CuTeSeCl (001) (space group P21/c) by ML-r2SCAN+rVV10 -> ionization potential 5.50 eV
amorphous Ge25Sb23Te52 by ML-r2SCAN+rVV10 (remark: a learned potential made the glass) -> formation energy 0.05 eV/atom
In2AsP(001) with a HfC overlayer by ML-r2SCAN -> interface energy 0.69 J/m²
Au(111)–pseudobrookite-type Ta3N5(011) interface by ML-r2SCAN+rVV10 with HSE06 band edges -> electron barrier 0.28 eV